Estimates for ideal, clean interfaces

ML-r2SCAN+rVV10 run on Cmcm VB(010) on Fm-3m AgBr(100) (remark: this method failed a lab check: work of separation) finished: ideal work of separation = 1.64 J/m²
ML-r2SCAN+rVV10 run on rhombohedral TlBiS₂(0001)/tetragonal BaS₃(100) finished: ideal work of separation = 0.44 J/m²
ML-r2SCAN+rVV10 run on cubic Nb₃Sn(100)/rhombohedral CdCN₂(011̄2) (remark: this method failed a lab check: work of separation) finished: ideal work of separation = 1.8 J/m²
ML-r2SCAN+rVV10 run on hexagonal TiSe(101̄0)/tetragonal MgGeAs₂(110) (remark: this method failed a lab check: work of separation) finished: ideal work of separation = 0.94 J/m²
ML-r2SCAN+rVV10 run on orthorhombic SiS₂(010)/cubic TbN(100) finished: ideal work of separation = 0.34 J/m²
ML-r2SCAN+rVV10 run on Ce(111) on Mo2N(100) (anti-anatase structure) (remark: this method has passed no lab check, and failed one on pairs that react) finished: ideal work of separation = 3.21 J/m²
ML-r2SCAN+rVV10 run on tetragonal Na₂HgO₂(001)/cubic BeTe(110) finished: ideal work of separation = 0.24 J/m²
ML-r2SCAN+rVV10 run on orthorhombic Cr₃C(001)/TiSi₂(001) [Cmcm] finished: ideal work of separation = 4.69 J/m²
ML-r2SCAN+rVV10 run on tetragonal CoPt(100)/cubic PrHg(111) finished: ideal work of separation = 3.75 J/m²
ML-r2SCAN+rVV10 run on hexagonal Pm(0001)/cubic Pd(111) finished: ideal work of separation = 4.36 J/m²
ML-r2SCAN+rVV10 run on cubic Au(110)/cubic YP(100) finished: ideal work of separation = 1.62 J/m²
ML-r2SCAN+rVV10 run on orthorhombic Ni₂Si(100)/tetragonal NbAs(001) finished: ideal work of separation = 4.29 J/m²